Approximate values: calculated results with some random noise added.

Within the approximate r²SCAN approximation, the unrelaxed work of separation for crystalline IrNi on a-HfO2, with 4.5 O/nm² at the interface (remark: a learned potential made the glass) takes the value 1.7 J/m².
Estimated electron barrier for the Au(001)/β-silicon nitride-type Si3N4(0001) interface (approximate r2SCAN+rVV10 with HSE06 band edges): about 4.1 eV.
Approximate r2SCAN+rVV10 predicts the work of separation for orthorhombic Hf3AlN(001) deposited on cubic CdSe(110) (remark: this method failed a lab check: work of separation) to be 2.2 J/m².
Result for Ga_As–H_i in zinc-blende gallium arsenide, approximate HSE level, binding energy (positive if they attract) (between neutral defects): 2.1 eV.
According to approximate HSE, the binding energy (positive if they attract) (Fermi level at the host's own trapped hole's level) for P_Ge–V_Ge in α-quartz germanium dioxide (P3_121, no. 152) (remark: the host may rearrange around P_Ge–v_Ge(+1); P_Ge–v_Ge can rearrange into a lower defect; v_Ge can rearrange into a lower defect) equals 1.1 eV.
Method: approximate r2SCAN+rVV10 with HSE06 band edges; property: valence offset (film less substrate); structure: I4/mmm Ca4Bi2O(001) on Fd-3m Si(111); value: about 0.07 eV.
Estimated metastable transition level below conduction band (+4/+3) for S_O–Sc_Hf in m-hafnium oxide (remark: a level of S_O–Sc_Hf may be missing) (approximate HSE): 4.95 eV.
According to approximate r2SCAN+rVV10 with HSE06 band edges, the hole barrier from the lower sheet into the upper for MoSSe/HfSSe bilayer (remark: this method failed a lab check: barrier for holes) equals about -0.68 eV.
